{"compound": "strontium pyroborate", "space_group": "P-1", "method": "ML-HSE", "optical dielectric constant": 2.60}
{"compound": "Y2IrO6", "space_group": "P42/mnm", "method": "ML-r2SCAN and HSE06", "optical dielectric constant": 5.62}
{"compound": "K2YScO4", "space_group": "P-1", "method": "ML-r²SCAN", "ε∞ (r2SCAN)": 3.51}
{"compound": "KLi2BN2", "space_group": "I4/mmm", "method": "ML-HSE", "optical dielectric constant": 3.18}
{"compound": "YAlSe3", "space_group": "Pnma", "method": "ML-r²SCAN", "ε∞ (r2SCAN)": 7.57}
{"compound": "K3Ca2F7", "space_group": "I4/mmm", "method": "ML-r²SCAN", "optical dielectric constant": 1.96}
{"compound": "SrP2", "space_group": "P21/c", "method": "ML-r2SCAN and r2SCAN+rVV10", "optical dielectric constant": 8.4}
{"compound": "Cs4K4BeHg2As6", "space_group": "I-4m2", "method": "ML-HSE", "optical dielectric constant": 6.22}
{"compound": "C16H28N6O18P4Zn2", "space_group": "P-1", "method": "ML-r2SCAN and r2SCAN+rVV10", "optical dielectric constant": 2.72}
{"compound": "bismuth indate", "space_group": "P1", "method": "ML-r²SCAN", "ε∞ (r2SCAN)": 5.20}
{"compound": "La2(CN2)3", "space_group": "C2/m", "method": "ML-HSE", "optical dielectric constant": 3.96}
{"compound": "NbGa2O5", "space_group": "P-31m", "method": "ML-r2SCAN+U and PBEsol+U", "optical dielectric constant": 4.91}
{"compound": "Cd2AlNbO6", "space_group": "P-1", "method": "ML-r²SCAN", "ε∞ (r2SCAN)": 4.70}
{"compound": "RbNbHBP2O9", "space_group": "P-1", "method": "ML-HSE", "optical dielectric constant": 2.70}
{"compound": "Sr2Zn(BO3)2", "space_group": "C2/m", "method": "ML-HSE", "optical dielectric constant": 3.10}
{"compound": "KNaCu2F6", "space_group": "P63/m", "method": "ML-PBEsol+U", "optical dielectric constant": 2.49}
{"compound": "AgMgSiTe3", "space_group": "P-31m", "method": "ML-r²SCAN", "optical dielectric constant": 9.5}
{"compound": "BaYCuO3", "space_group": "C2/c", "method": "ML-HSE06, on the structure from r2SCAN", "optical dielectric constant": 3.96}
{"compound": "Na5IO6", "space_group": "C2/m", "method": "ML-r²SCAN", "optical dielectric constant": 2.80}
{"compound": "Mg2In2Se5", "space_group": "R3m", "method": "ML-HSE", "optical dielectric constant": 6.18}
{"compound": "AlGeAuSe2S2", "space_group": "Pbam", "method": "ML-r2SCAN and r2SCAN+rVV10", "optical dielectric constant": 6.36}
{"compound": "SmEuV2O8", "space_group": "P-1", "method": "ML-HSE", "optical dielectric constant": 4.03}
{"compound": "CeTh2P2N2", "space_group": "R-3m", "method": "ML-r²SCAN", "ε∞ (r2SCAN)": 13.5}
{"compound": "iron(III) tantalate", "space_group": "Pbcn", "method": "ML-HSE06, on the structure from r2SCAN+U", "optical dielectric constant": 5.53}